Values estimated by a neural network for materials that may not exist (not first-principles results):

ML-r²SCAN predicts that Er4W4SiO20 in I41/a (remark: without LO-TO splitting) has a top optical phonon of 988 cm-1. ML-r²SCAN+rVV10 with HSE06 band edges gives Nb-site W (W_{Nb}) in Ag3NbS4 in P-43m (remark: further charges may be stable) a transition level above valence band (+1/0) of 1.27 eV. ML-r²SCAN predicts that ThC (thorium monocarbide) in P-3m1 has a predicted band gap of 0.00 eV. ML-r²SCAN predicts that the neutral Se vacancy (V_{Se}) in Sb2SiSe5 in P21/m (Se-rich conditions) has a defect formation energy of 1.26 eV. ML-r²SCAN gives crystalline Pt3Re/ZrO2, with 7 O/nm² at the interface (remark: a learned potential made the glass; this method failed a lab check) an effective work function of 5.89 eV. ML-r²SCAN gives a dilute Si solute in La in Im-3m a heat of solution from its element of -0.94 eV. ML-r²SCAN+rVV10 on a learned potential's paths gives migration of the O interstitial in Sr3PbO in Cmmm (path: the easiest) a migration barrier of 0.57 eV. ML-r²SCAN+rVV10 with HSE06 band edges predicts that a film of cubic perovskite KTaO3 (100) on CaS2 (112) (I4/mcm) has a valence offset (film less substrate) of -2.99 eV. ML-r²SCAN+rVV10 predicts that a-Al0.4Zr0.34Zn0.26O1.54 (remark: a learned potential made the glass) has a density of 4.60 g/cm³. ML-r²SCAN gives IrO2 on InAlAs2(001) an interface energy of -3.69 J/m². ML-r²SCAN gives LiCoPO4 (lithium cobalt phosphate) in Imma a shear modulus of 65 GPa. ML-HSE06+SOC gives the InAs1−xPx (x = 0.0625)/In0.25Ga0.75As0.4375Sb0.5625 heterojunction, pseudomorphic on InP(110) (remark: this method failed a lab check) a hole barrier from the first layer into the second of -0.41 eV. ML-r²SCAN+rVV10 gives Cs3KCd2Cl8 in Cm a mean electron mass of 0.52 m_e. ML-r²SCAN+rVV10 gives SiSF2 in Pnna a hole mass of 2.38 m_e. ML-r²SCAN with HSE06 band edges predicts that Au2Pb deposited on c-BN (110) (remark: this method failed a lab check) has an electron barrier of 1.97 eV. ML-r²SCAN gives the (1 1 0) facet of GdIr13 in Fm-3c a work function of 4.73 eV.